According to ML-r2SCAN+rVV10, a film of Pnma LaInO$_{3}$(001) on Pnma ScAlO$_{3}$(100) has an interface dipole of -0.67 eV.

At the ML-r2SCAN+rVV10 level, I4/mmm Sr4P2O(001) on F-43m SiC(110) shows an interface dipole of -2.31 eV.

According to ML-r2SCAN+rVV10, a film of P4/nmm LaSF(001) on Pnma YScO$_{3}$(100) has an interface dipole of 0.93 eV.

At the ML-r2SCAN+rVV10 level, a film of P6$_{3}$/mmc WS$_{2}$(0001) on P3$_{1}$21 Se(10-10) shows an interface dipole of 0.05 eV.